Machine-learning estimates for possibly hypothetical materials.

With ML-DFT (r2SCAN), we obtain for the (100) surface of Mg3CuIrO6 (C2/c) (from the bulk band edges) an ionisation energy of 4.17 eV.
Calculations on monolayer BiOBr on In(001) with ML-r2SCAN+rVV10 with HSE06 band edges (remark: this method failed a lab check) yield an electron barrier height of -0.38 eV.
Calculations on melt-quenched amorphous Pb–Ge–P–Te (20 at.% Pb, 20 at.% Ge, 8 at.% P and 52 at.% Te) with ML-r2SCAN+rVV10 (remark: a learned potential made the glass) yield a density ρ of 5.91 g/cc.
With ML-r2SCAN+rVV10, we obtain for Tl(0001) deposited on Ru-terminated caesium chloride-structured RuSi(111) (remark: this method failed a lab check) a work of separation of 1.64 J m⁻².
With ML-DFT (r2SCAN), we obtain for rhombohedral Ca₃As₂O₈ (R3̄m) an ε∞ of 3.30.
Calculations on tetragonal Sn₂Ba₄F (I4/mmm) with ML-r2SCAN, quasi-harmonic to first order yield an αV/3 at 300 K (r2SCAN) of 18.4 ppm/°C.
With ML-hybrid DFT (HSE06), we obtain for orthorhombic In₅La₇TeS₄ (Cmcm) an estimated VBM–CBM gap of 0.00 eV.
Calculations on amorphous Sc0.8Zr0.2O1.6 on Si with ML-r2SCAN with hybrid band edges (remark: a learned potential made the glass; this method failed a lab check) yield an electron barrier from the semiconductor into the insulator of 1.47 eV.
With ML-DFT (r2SCAN), we obtain for the hexagonal MnZr₅N₃(0001) surface (P6₃/mcm) a vacuum work function of 3.96 eV.
Calculations on monoclinic C₂H₃N₃O₅SZn₂ (P2₁) with ML-r2SCAN+rVV10 yield an electron effective mass of 3.2 m₀.
With ML-r2SCAN+rVV10, we obtain for melt-quenched amorphous lanthanum niobium tungsten oxide (Nb/(La+Nb+W) = 0.21, W/(La+Nb+W) = 0.18) (remark: a learned potential made the glass) a Young's modulus E of 70 GPa.
With ML-hybrid DFT (HSE06), we obtain for rhombohedral GaSc₇Sr₈O₂₀ (R3m) an ε∞ of 3.56.